rhombohedral AgBaCr11S20Ti (space group #146), Ba interstitial (Ba_i) by ML-r²SCAN with HSE06 band edges (remark: further charges may be stable) → (-/0) acceptor level above the valence band 1.46 eV
tetragonal AgAsIn2S2 (space group #119), Zn-for-In substitution (ZnIn) by ML-hybrid DFT (HSE06) (remark: further charges may be stable) → (-/0) acceptor level above the valence band 0.07 eV
tetragonal KLaNaNbO5 (space group #129), vacancy on the Na sublattice (VNa) by ML-r²SCAN with HSE06 band edges (remark: further charges may be stable) → (-/0) acceptor level above the valence band 1.22 eV
triclinic Eu4Hf3O12 (space group #1), Hf interstitial (Hf_i) by ML-r²SCAN with HSE06 band edges (remark: further charges may be stable) → (-/0) acceptor level above the valence band 3.41 eV
orthorhombic La2O5Ti, Cl-for-O substitution (ClO) by ML-hybrid DFT (HSE06) (remark: further charges may be stable) → (-/0) acceptor level above the valence band 4.58 eV
Ga2TeS2 (space group I41md), Ni on Ga's site by ML-hybrid DFT (HSE06) (remark: further charges may be stable) → (-/0) acceptor level above the valence band 0.51 eV
orthorhombic Na2Se4SiZn (space group #31), Zn-on-Si antisite (ZnSi) by ML-r²SCAN with HSE06 band edges (remark: further charges may be stable) → (-/0) acceptor level above the valence band 0.93 eV
orthorhombic ordered Ba0.5Ca0.5AgVO4 (space group #57), vacancy on the O sublattice (v_O) by ML-r²SCAN with HSE06 band edges (remark: further charges may be stable) → (-/0) acceptor level above the valence band 3.27 eV
orthorhombic CaSnSr (space group #62), Yb-for-Ca substitution (YbCa) by ML-hybrid DFT (HSE06) (remark: further charges may be stable) → (-/0) acceptor level above the valence band 0.82 eV
Sr3InRhO6 (space group R-3c), Li on Sr's site by ML-r²SCAN with HSE06 band edges (remark: further charges may be stable) → (-/0) acceptor level above the valence band 0.93 eV
tetragonal Lu3ScSe6 (space group #86), vacancy on the Se sublattice (VSe) by ML-hybrid DFT (HSE06) (remark: further charges may be stable) → (-/0) acceptor level above the valence band 2.12 eV
monoclinic F11N5Sb2 (space group #15), Sb-on-F antisite (SbF) by ML-hybrid DFT (HSE06) (remark: further charges may be stable) → (-/0) acceptor level above the valence band 4.95 eV
NaTlIn2I4 (space group Ama2), O on I's site by ML-hybrid DFT (HSE06) (remark: further charges may be stable) → (-/0) acceptor level above the valence band 0.16 eV
orthorhombic Ca2Si (space group #62), Ga-for-Si substitution (GaSi) by ML-r²SCAN with HSE06 band edges (remark: further charges may be stable) → (-/0) acceptor level above the valence band 0.32 eV
Cd4SrO5 (space group I4/m), Sb on O's site by ML-hybrid DFT (HSE06) (remark: further charges may be stable) → (-/0) acceptor level above the valence band 1.66 eV
Ca3Ga2As4 (space group C2/c), Ca vacancy by ML-hybrid DFT (HSE06) (remark: further charges may be stable) → (-/0) acceptor level above the valence band 0.00 eV
monoclinic O2ScSeY (space group #11), Mg-for-Y substitution (MgY) by ML-DD-RSH-CAM (remark: further charges may be stable) → (-/0) acceptor level above the valence band 0.54 eV
orthorhombic As3HgP7SnSr5 (space group #42), vacancy on the As sublattice (VAs) by ML-hybrid DFT (HSE06) (remark: further charges may be stable) → (-/0) acceptor level above the valence band 0.96 eV
Cu2Al2Se3S (space group C2), Pt on Cu's site by ML-hybrid DFT (HSE06) (remark: further charges may be stable) → (-/0) acceptor level above the valence band 1.41 eV
monoclinic ordered AgInSe0.5S1.5 (space group #5), P-for-S substitution (PS) by ML-hybrid DFT (HSE06) (remark: further charges may be stable) → (-/0) acceptor level above the valence band 0.79 eV
Ba2BiSbO6 (space group Fm-3m), N on O's site by ML-r²SCAN with HSE06 band edges (remark: further charges may be stable) → (-/0) acceptor level above the valence band 0.67 eV
monoclinic Cu2S3Si (space group #9), P-for-S substitution (PS) by ML-r²SCAN with HSE06 band edges (remark: further charges may be stable) → (-/0) acceptor level above the valence band 0.58 eV
tetragonal As4In2MgSn (space group #121), Li-for-Mg substitution (LiMg) by ML-DD-RSH-CAM (remark: further charges may be stable) → (-/0) acceptor level above the valence band 0.00 eV
orthorhombic AlH4Li (space group #60), vacancy on the H sublattice (VH) by ML-hybrid DFT (HSE06) (remark: further charges may be stable) → (-/0) acceptor level above the valence band 3.80 eV